ML estimates for real and hypothetical materials (not first-principles results).

When MnCu4Ge3RhS8 (Cc) is calculated with ML-r²SCAN, the bulk modulus is 81 GPa.
When a Ru(0001) contact to monolayer SnSe2 is calculated with ML-r2SCAN+rVV10, the unrelaxed work of separation is 5.2 J/m².
When the orthorhombic MgPt2Ca2(112) surface (Immm, #71) is calculated with ML-r²SCAN, the work function is 3.2 eV.
When the tetragonal Ba5Si3(001) surface (I4/mcm, #140) is calculated with ML-r²SCAN, the work function is 3.1 eV.
We ran ML-r2SCAN+rVV10 on the (110) surface of Mg3CdPo4 (P-43m) and found that its surface energy is 0.4 J/m2.
When S vacancy in Sc2TeS2 (Immm) (in the growth that favours it most) is calculated with ML-r2SCAN+rVV10 with HSE06 band edges (remark: further charges may be stable), the formation energy with Fermi level in mid gap is 1.2 eV.
When monoclinic PtSn2Mn3O6 (P2/c, #13) is calculated with ML-r2SCAN+rVV10, the estimated band gap is 0.0 eV.
When a-FeWB (atomic ratio Fe:W:B = 78:5:17) is calculated with ML-r²SCAN (remark: a learned potential made the glass), the formation energy is 0.1 eV/atom.
When the S_Lu defect in monoclinic CuCo3Lu2CsS7 (Cm, #8) is calculated with ML-HSE06 (remark: further charges may be stable), the transition level above valence band (0/-1) is 0.8 eV.
We ran ML-r²SCAN on a-Al2O3 with a Ni3Nb metal gate (remark: a learned potential made the glass) and found that its unrelaxed work of separation is 1.8 J/m².
We ran ML-r2SCAN+rVV10 on two-layer LuAgP2Se6 (remark: this method failed a lab check) and found that its work of separation is 0.26 J/m².
When a Mo(110) (Im-3m)/CaHI(001) (P4/nmm) stack is calculated with ML-r2SCAN+rVV10 with HSE06 band edges (remark: this method failed a lab check), the electron barrier is 0.8 eV.